A fitted model's guesses (not simulated directly).

At the ML-r²SCAN+rVV10 level, the (01-1) facet of C13H17N3OS in P-1, No. 2 (from the bulk band edges) shows an ionization energy of 5.27 eV. At the ML-DFT-r2SCAN level, the (010) facet of K3AuTe in Cmcm, No. 63 (from the bulk band edges) shows an ionization energy of 3.44 eV. According to ML-DFT-r2SCAN, the (100) surface of Ag3AsS3 in P213 (from the bulk band edges) has an ionization energy of 5.75 eV. According to ML-DFT-r2SCAN, the (101) facet of TlCr5S8 in C2/m, No. 12 (from the bulk band edges) has an ionization energy of 5.32 eV. According to ML-DFT-HSE06, the (20-1) facet of CsAg3O2 in C2/m, No. 12 (from the bulk band edges) has an ionization energy of 4.20 eV. According to ML-r²SCAN+U, the (001) facet of K4Co2Mo3SeO12 in C2/m, No. 12 (from the bulk band edges) has an ionization energy of 5.20 eV. At the ML-DFT-r2SCAN level, the (11-20) facet of Rb2Nb2W4S9O9 in P3m1, No. 156 (from the bulk band edges) shows an ionization energy of 6.03 eV. At the ML-r²SCAN+rVV10 level, the (010) facet of Sr5HgSe6 in C2/m, No. 12 (from the bulk band edges) shows an ionization energy of 4.84 eV. At the ML-DFT-r2SCAN level, the (102) facet of BeHfN2 in I-42d, No. 122 (from the bulk band edges) shows an ionization energy of 4.58 eV. According to ML-r²SCAN+U, the (114) facet of CuVO4 in I41md, No. 109 (from the bulk band edges) has an ionization energy of 7.32 eV. At the ML-r²SCAN+rVV10 level, the (10-1) surface of BaTeSe3 in P21/m (from the bulk band edges) shows an ionization energy of 4.82 eV. According to ML-DFT-HSE06, the (0001) surface of KScW2O8 in P-3m1 (from the bulk band edges) has an ionization energy of 7.78 eV.